Compound & Symmetry & Case & Theory & Remark & Result \\
\hline
Sr5Ga5Si & P-6m2 & - & ML-r2SCAN meta-GGA & - & formation energy -0.5 eV per atom \\
Sr2P7Cl & P2_1/m & (100) facet, from the bulk band edges & ML-HSE06 hybrid DFT & - & ionization potential 5.1 eV \\
In(101) on YAlO3(010) (orthorhombic perovskite structure) & - & - & ML-r²SCAN+rVV10 with HSE06 band edges & - & electron barrier 3.5 eV \\
Ge2IrO6 & Pbcn & nitrogen at the oxygen position (NO) & ML-r²SCAN with HSE06 band edges & further charges may be stable & transition level above valence band (0/-1) 1.6 eV \\
ScPt3/AlSb (001) & - & - & ML-r²SCAN with HSE06 band edges & this method failed a lab check & electron barrier 1.0 eV \\
BiLiSe2 & P2_12_12_1 & ruthenium at the selenium position (RuSe), at the defect's most favorable μ limit & ML-r²SCAN with HSE06 band edges & further charges may be stable & formation energy with Fermi level in mid gap 3.0 eV \\
GeW2O6 & Fm-3m & (221) surface & ML-r2SCAN meta-GGA & - & surface energy 0.9 J/m² \\
La3NdTe6 & Pnnm & - & ML-r²SCAN+rVV10 & - & formation energy -1.8 eV per atom \\
RaBa3Al8O16 & P-1 & - & ML-r2SCAN meta-GGA & - & electronic permittivity 2.9 \\
CdGeN2 & Cc & antisite nitrogen on the germanium sublattice (NGe) & ML-r²SCAN with HSE06 band edges & further charges may be stable & transition level above valence band (0/-1) 2.1 eV \\
PbTi2O5 & Cmcm & Cl on O's site & ML-HSE06 hybrid DFT & further charges may be stable & transition level above valence band (+1/0) 2.8 eV \\
Ra2YNbO6 & Fm-3m & hydrogen in an interstitial position (H_i) & an ML model of the study of a defect (r²SCAN, against HSE06's band edges) & further charges may be stable & defect's formation energy in mid-gap, under the growth that favours it 0.7 eV \\
Cs3Ba2NpSe6 & C2/m & neutral barium-site vacancy (VBa), Ba-rich limit & ML-r2SCAN meta-GGA & - & formation energy 6.6 eV \\
MnRhBe2 & Fm-3m & - & ML-r²SCAN, from the Fermi surface & - & mean plasma frequency 6.0 eV \\
ScCo2Tl & Pmma & (100) surface & ML-r2SCAN meta-GGA & - & surface energy 1.3 J/m² \\
amorphous Si59Zr15Ge15Ir11 oxide & - & - & ML-r²SCAN+rVV10 & a learned potential made the glass & formation energy -2.8 eV/atom \\